Properties predicted by machine learning for materials that may not exist.

| Formula | Functional | Remark | Φ<sub>Bn</sub> [eV] |
|---|---|---|---|
| InP (110) covered by TiAl<sub>3</sub> | ML-r2SCAN with HSE06 band edges | this method failed a lab check | 0.20 |